Calculated results with some random noise added

InGaZnO4 in P2/m, Sn on Ga's site next to Sn on Ga's site, an ordered alloy by approximate HSE06 => E_bind for Sn_Ga¹⁺ + Sn_Ga¹⁺ ⇌ (Sn_Ga-Sn_Ga)²⁺ (positive means attraction) -0.8 eV
monoclinic HfO₂ in P2₁/c, complex of hafnium-site silicon and hafnium-site silicon by approximate HSE06 => E_bind for Si_Hf¹⁻ + Si_Hf¹⁻ ⇌ (Si_Hf-Si_Hf)²⁻ (positive means attraction) 0.4 eV
wurtzite GaN in P63mc, Ca on Ga's site next to a vacancy of N by approximate HSE06 => E_bind for neutral defects (positive means attraction) 3.94 eV
Si, complex of a substitutional sulfur impurity and a substitutional tin impurity by approximate HSE06 => E_bind for S_Si²⁺ + Sn_Si⁰ ⇌ (S_Si-Sn_Si)²⁺ (positive means attraction) 0.76 eV
wurtzite AlN in P63mc, Sc on Al's site next to Ti on Al's site by approximate HSE06 => E_bind for neutral defects (positive means attraction) 0.15 eV
beta-Ga₂O₃ in C2/m, complex of oxygen-site nitrogen and interstitial gallium by approximate HSE06 => E_bind for N_O¹⁻ + Gaᵢ³⁺ ⇌ (N_O-Gaᵢ)²⁺ (positive means attraction) 2.02 eV
4H-SiC, complex of silicon-site scandium and a carbon vacancy defect by approximate HSE06 => E_bind for neutral defects (positive means attraction) 3.46 eV
bixbyite Sc₂O₃, complex of scandium-site silicon and an oxygen vacancy defect by approximate HSE06 => E_bind for Si_Sc¹⁺ + Vac_O⁰ ⇌ (Si_Sc-Vac_O)¹⁺ (positive means attraction) 0.76 eV
rutile SnO₂, complex of an oxygen vacancy defect and an oxygen vacancy defect by approximate HSE06 (remark: v_O–v_O(+4) may not be converged) => E_bind for Vac_O²⁺ + Vac_O²⁺ ⇌ (Vac_O-Vac_O)⁴⁺ (positive means attraction) -1.05 eV
ZnTe, complex of tellurium-site chlorine and tellurium-site phosphorus by approximate HSE06 (remark: the host may rearrange around Cl_Te–P_Te(-2); the host may rearrange around Cl_Te(-1)) => E_bind for Cl_Te¹⁻ + P_Te¹⁻ ⇌ (Cl_Te-P_Te)²⁻ (positive means attraction) -0.26 eV
monoclinic ZrO₂, complex of zirconium-site silicon and an oxygen vacancy defect by approximate HSE06 => E_bind for EF = Ev + Eg/2 (positive means attraction) 1.03 eV
GaAs, complex of a gallium vacancy defect and interstitial lithium by approximate HSE06 (remark: the atom fills the vacancy; v_Ga can rearrange into a lower defect) => E_bind for neutral defects (positive means attraction) 2.35 eV
rutile GeO₂, complex of oxygen-site nitrogen and germanium-site silicon by approximate HSE06 (remark: N_O–Si_Ge(+5) may not be converged; N_O(+5) can rearrange into a lower defect; N_O(+5) may not be converged; the host may rearrange around N_O(+5)) => E_bind for N_O⁵⁺ + Si_Ge⁰ ⇌ (N_O-Si_Ge)⁵⁺ (positive means attraction) 1.34 eV
MgO in Fm-3m, Ti on Mg's site next to a vacancy of Mg by approximate HSE06 => E_bind for n-type limit, EF = Ec (positive means attraction) 0.01 eV
HfZrO₄ in Pc, complex of hafnium-site gallium and an oxygen vacancy defect, an ordered alloy by approximate HSE06 => E_bind for Ga_Hf¹⁻ + Vac_O¹⁻ ⇌ (Ga_Hf-Vac_O)²⁻ (positive means attraction) 1.13 eV
GaP, complex of gallium-site cadmium and gallium-site cadmium by approximate HSE06 => E_bind for EF = Ev + Eg/2 (positive means attraction) -0.17 eV
hafnon (HfSiO₄), complex of hafnium-site lanthanum and silicon-site phosphorus by approximate HSE06 (remark: La_Hf–P_Si(-4) has rearranged away from the named sites; some electrons of La_Hf–P_Si(-4) may be the host's own; La_Hf–P_Si(-4) may not be converged; some electrons of P_Si(-5) may be the host's own; P_Si(-5) may not be converged) => E_bind for n-type limit, EF = Ec (positive means attraction) -1.35 eV
zircon (ZrSiO₄), complex of silicon-site aluminum and oxygen-site fluorine by approximate HSE06 => E_bind for Al_Si¹⁻ + F_O¹⁺ ⇌ (Al_Si-F_O)⁰ (positive means attraction) 0.91 eV
CuAu-type InGaAs₂, complex of indium-site silicon and a gallium vacancy defect, an ordered alloy by approximate HSE06 (remark: Si_In–v_Ga can rearrange into a lower defect; v_Ga can rearrange into a lower defect) => E_bind for Si_In¹⁺ + Vac_Ga²⁻ ⇌ (Si_In-Vac_Ga)¹⁻ (positive means attraction) 0.14 eV
cubic Y₂O₃, complex of yttrium-site calcium and oxygen-site nitrogen by approximate HSE06 => E_bind for neutral defects (positive means attraction) 1.74 eV
quartz (SiO₂) in P3₂21, complex of silicon-site zirconium and interstitial lithium by approximate HSE06 (remark: the host may rearrange around Zr_Si–Li_i(-1); the host may rearrange around Li_i(-1)) => E_bind for n-type limit, EF = Ec (positive means attraction) 0.58 eV
alpha-Al₂O₃, complex of aluminum-site germanium and aluminum-site lanthanum by approximate HSE06 => E_bind for Ge_Al¹⁺ + La_Al²⁺ ⇌ (Ge_Al-La_Al)³⁺ (positive means attraction) -0.14 eV
α-SnO in P4/nmm, complex of tin-site potassium and tin-site yttrium by approximate HSE06 => E_bind for neutral defects (positive means attraction) 0.94 eV
molybdenite (MoS₂) in P6₃/mmc, complex of sulfur-site chlorine and sulfur-site nitrogen by approximate HSE06 => E_bind for n-type limit, EF = Ec (positive means attraction) 0.44 eV